About these data: all values are estimated by a machine-learned model of the named method and are neither calculated nor measured. Some random noise has been added.

The entry for the complex formed when the H interstitial joins a dopant-vacancy complex of composition Be3V in silicon (remark: all defects neutral) records the ML-HSE06 incremental interstitial binding energy as 3.0 eV.
Next is a vacancy whose nearest neighbours include two Sn and one Al in germanium, where ML-HSE06 puts the total complex binding energy (summed formation energies of the neutral constituents minus that of the neutral cluster) at about 1.7 eV.
This section concerns the first-neighbour pair formed by one Y atom in place of a host Si atom and a single F atom replacing Si in SiGe, ordered as zinc blende (the real alloy is random), whose complex binding energy (sum of the two neutral formation energies minus that of the neutral pair) in ML-HSE06 is 2.9 eV.
In the case of the O_i defect and Se occupying one C site side by side in 3C-SiC, the binding energy (cost of moving the two defects far apart, all species neutral) from ML-HSE06 is about 1.7 eV.
Density functional theory with ML-HSE06 puts the attachment energy (one extra neutral interstitial joining a neutral cluster, positive if bound) for an interstitial Ag atom attached to the vacancy-dopant cluster Te3V in silicon at about 2.1 eV.
The predicted work of separation (relaxed, with the impurity staying on whichever surface gives the lower energy) for Pd(111) on Ta2O5(100) (B-type pentoxide structure) with 10.3 B atoms per square nanometre trapped beneath the film (remark: this method failed a lab check: a work of adhesion's change between two substrates), using ML-r2SCAN+rVV10, is 0.9 J/m2.
